Estimated by a model fitted to DFT

Task: estimate the estimated r2SCAN+rVV10 result for a film of DyH2(110) on VIr3(111).
Answer: work of separation per unit area 2.88 J/m2

Task: estimate the estimated r2SCAN+rVV10 result for YSi(111) (CrB type) with a CuPd(110) overlayer (remark: this method has passed no lab check, and failed one on pairs that react).
Answer: interface separation energy 3.03 J/m2

Q: What does estimated r2SCAN+rVV10 give for a film of InTe(111) on MgCu2(111)?
A: The work of separation per unit area is 1.65 J/m2.

Task: estimate the estimated r2SCAN+rVV10 result for a film of CuS(0001) on Zr3Al3C5(0001).
Answer: work of separation per unit area 2.44 J/m2

Q: What does estimated r2SCAN+rVV10 give for a film of KH(100) on K2Te(110)?
A: The work of separation per unit area is 0.26 J/m2.

Task: estimate the estimated r2SCAN+rVV10 result for P63/mmc Be(0001) on I4/mmm K2HgO2(001) (remark: this method failed a lab check: work of separation).
Answer: work of separation per unit area 0.56 J/m2

Task: estimate the estimated r2SCAN+rVV10 result for a film of Zn(10-10) on tetragonal ZrO2(100) (remark: this method failed a lab check: work of separation).
Answer: work of separation per unit area 0.85 J/m2

Q: What does estimated r2SCAN+rVV10 give for a film of PtTe(0001) on AgInS2(110) (remark: this method failed a lab check: work of separation)?
A: The work of separation per unit area is 0.37 J/m2.

Q: What does estimated r2SCAN+rVV10 give for a film of Cd(0001) on ZnGeP2(110) (remark: this method failed a lab check: work of separation)?
A: The work of separation per unit area is 0.9 J/m2.

Q: What does estimated r2SCAN+rVV10 give for Cmmm Ta5B6(010) on Fm-3m NiSi2(111)?
A: The work of separation per unit area is 3.35 J/m2.

Q: What does estimated r2SCAN+rVV10 give for a film of Ta3B2(111) on Mo2GaC(0001)?
A: The work of separation per unit area is 5.61 J/m2.

Task: estimate the estimated r2SCAN+rVV10 result for P42/nmc ZrO2(001) on Pna21 ZnSiN2(010).
Answer: work of separation per unit area 3.13 J/m2

Q: What does estimated r2SCAN+rVV10 give for Ta2B(101) (CuAl2 type) with a Ca(001) overlayer (remark: this method has passed no lab check, and failed one on pairs that react)?
A: The interface separation energy is 2.36 J/m2.

Task: estimate the estimated r2SCAN+rVV10 result for Pm-3m SmRh(110) on Fm-3m Cs2PtCl6(110) (remark: this method failed a lab check: work of separation).
Answer: work of separation per unit area 1.54 J/m2

Q: What does estimated r2SCAN+rVV10 give for a film of MgAu(110) on orthorhombic BiVO4(010) (remark: this method failed a lab check: work of separation)?
A: The work of separation per unit area is 1.11 J/m2.

Q: What does estimated r2SCAN+rVV10 give for a film of Na(110) on YPd3(111)?
A: The work of separation per unit area is 1.41 J/m2.

Q: What does estimated r2SCAN+rVV10 give for a film of AlGa3N4(010) [wurtzite (11-20)] on MnTiO3(01-12)?
A: The work of separation per unit area is 2.64 J/m2.

Task: estimate the estimated r2SCAN+rVV10 result for a film of Pd2B(101) on GaP(110) (remark: this method failed a lab check: work of separation).
Answer: work of separation per unit area 1.48 J/m2

Q: What does estimated r2SCAN+rVV10 give for a film of BeAl2O4(101) on Sr2Sn(100)?
A: The work of separation per unit area is 1.62 J/m2.

Q: What does estimated r2SCAN+rVV10 give for a film of Rb2Te(111) on CrCl3(0001)?
A: The work of separation per unit area is 0.2 J/m2.

Q: What does estimated r2SCAN+rVV10 give for a film of AlN(10-10) on SrY2O4(001)?
A: The work of separation per unit area is 1.77 J/m2.

Q: What does estimated r2SCAN+rVV10 give for a film of Pt2Si(101) on V3Sn(111)?
A: The work of separation per unit area is 4.13 J/m2.

Q: What does estimated r2SCAN+rVV10 give for a film of Mo3Ga(111) on MoSe2(0001) (remark: this method failed a lab check: work of separation)?
A: The work of separation per unit area is 1.34 J/m2.

Q: What does estimated r2SCAN+rVV10 give for a film of ZnIn2Se4(100) on ZnPdF6(01-12)?
A: The work of separation per unit area is 0.52 J/m2.

Q: What does estimated r2SCAN+rVV10 give for a film of LaGa2(10-12) on NbO(100)?
A: The work of separation per unit area is 2.62 J/m2.

Q: What does estimated r2SCAN+rVV10 give for a film of Cu2SnTe3(010) on Be(0001)?
A: The work of separation per unit area is 0.94 J/m2.

Q: What does estimated r2SCAN+rVV10 give for a film of Pd4S(110) on Ba3SnO(100)?
A: The work of separation per unit area is 2.66 J/m2.

Q: What does estimated r2SCAN+rVV10 give for ZrO2(101) (tetragonal zirconia structure) with an Y(0001) overlayer (remark: this method failed a lab check: a work of adhesion's change between two substrates)?
A: The interface separation energy is 2.07 J/m2.

Q: What does estimated r2SCAN+rVV10 give for a film of PtGe2(010) on Pt(110)?
A: The work of separation per unit area is 3.5 J/m2.

Q: What does estimated r2SCAN+rVV10 give for B-terminated MgB2(0001) (aluminium diboride type) with a Co(0001) overlayer (remark: this method has passed no lab check, and failed one on pairs that react)?
A: The interface separation energy is 5.24 J/m2.

Q: What does estimated r2SCAN+rVV10 give for a film of CoPt(001) on YCuO2(11-22) (remark: this method failed a lab check: work of separation)?
A: The work of separation per unit area is 1.65 J/m2.

Q: What does estimated r2SCAN+rVV10 give for a film of V(110) on HoTl(100)?
A: The work of separation per unit area is 3.26 J/m2.